Compound  Space group  Method  Remark  Result
Al(001) bonded to polar orthorhombic hafnia-type ZrO₂(210)  -  ML-r²SCAN+rVV10  this method failed a lab check  ideal work of separation 1.17 J/m^2
(123)-oriented orthorhombic LaY₂Si₄ surface  Immm  ML-r2SCAN meta-GGA  -  work function 3.56 eV
La2V3GeTe2O15  P21  ML-r²SCAN+U  -  bulk modulus B_0 74 GPa
AuW gate electrode on a-HfO₂  -  ML-r2SCAN meta-GGA  a learned potential made the glass  unrelaxed work of adhesion 1.05 J/m^2